Neither calculated nor measured, every value below is a machine-learned model's estimate of what the named method would find. Some random noise has been added.

Checked the surrogate r2SCAN interfacial segregation energy for substitutional As on the Si site at the TiSi (FeB type)/SiGe(110) interface (remark: an idealized interface) and got -1.15 eV.
For a system consisting of substitutional Ga in the interfacial region of Ti5Sn3/Si(111) (remark: an idealized interface), the surrogate r2SCAN best-site segregation energy (interface minus semiconductor interior) is about -0.81 eV.
What does surrogate r2SCAN give for the energy of segregation (dopant at the optimal interface site minus dopant in the semiconductor) of the LaGe (relaxed from COD 7222537)/Si(110) heterointerface hosting one Zn atom in place of a host Si atom (remark: an idealized interface)? -1.5 eV.
For an interface between Cu2As and Si(001) containing interstitial N (remark: an idealized interface), the surrogate r2SCAN minimum segregation energy (interface minus semiconductor interior, at the most favourable site) is -0.3 eV.
The surrogate r2SCAN interface segregation energy (referenced to the dopant inside the semiconductor, negative if the best interface site attracts it) for an interstitial Na atom at the boundary between Si(110) and a film of Y (remark: an idealized interface) is -3.09 eV.
Density functional theory with surrogate r2SCAN puts the best-site segregation energy for interstitial Mo at the junction of TaN and Si(111) (remark: an idealized interface) at -0.87 eV.
Applied to a single Na interstitial at the interface between Al and Si(111) (remark: an idealized interface), surrogate r2SCAN gives the segregation energy per dopant atom as -1.8 eV.
Based on surrogate r2SCAN, the segregation energy (final minus initial energy as the dopant leaves the semiconductor interior for the best interface site) for substitutional Bi on the Si site placed at the LaCu2 (relaxed from COD 1524225)-on-Si(111) interface (remark: an idealized interface) is estimated at -1.3 eV.
At the surrogate r2SCAN level, the interface segregation energy (lowest-energy interface site minus semiconductor bulk site) for the Sc interstitial where LaOs2 meets Si(111) (remark: an idealized interface) is -2.62 eV.
In the case of one Ta atom in an interstitial position at the junction of Y3Si5 and SiGe(110) (remark: an idealized interface), the minimum segregation energy (interface minus semiconductor interior, at the most favourable site) from surrogate r2SCAN is about -2.2 eV.
Using surrogate r2SCAN, we find that the segregation energy per dopant atom for an interstitial vanadium atom sitting between the TiPt3 film and the Si(110) surface (remark: an idealized interface) is -2.1 eV.
With exchange and correlation described by surrogate r2SCAN, the interfacial segregation energy (energy at the preferred interface site, taking the semiconductor interior as zero) for the N_i defect at the interface of Si(110) with an overlayer of Rh2Si (remark: an idealized interface) is -1.32 eV.
The surrogate r2SCAN number for the segregation energy (energy change on moving the dopant from inside the semiconductor to its most stable interface site) of one Zr atom in an interstitial position at the Ge(001) face beneath a layer of Sr (remark: an idealized interface) is -1.98 eV.
The surrogate r2SCAN prediction for the best-site segregation energy (interface minus semiconductor interior) of interstitial Sc in the interfacial region of Mg/Si(111) (remark: an idealized interface) is -0.4 eV.
We report the surrogate r2SCAN segregation energy (final minus initial energy as the dopant leaves the semiconductor interior for the best interface site) for Sn substituting for Si at the junction of Ta and Si(110) (remark: an idealized interface) as -0.7 eV.
The surrogate r2SCAN number for the segregation energy (minimum dopant energy over interface sites minus its energy within the semiconductor) of S occupying one Si site at an interface site in the Hf3Si2 (U3Si2 type)/Si(001) stack (remark: an idealized interface) is about -2.6 eV.
As for an interface between Gd3Si5 and Ge(111) containing B substituting for Ge (remark: an idealized interface), the segregation energy per atom (most stable interface position minus a position inside the semiconductor) with surrogate r2SCAN comes out at -0.67 eV.
Going by surrogate r2SCAN, the segregation energy per dopant atom for the Ru2Si (Co2Si type)/SiGe(001) interface with interstitial Nb (remark: an idealized interface) should be -1.6 eV.
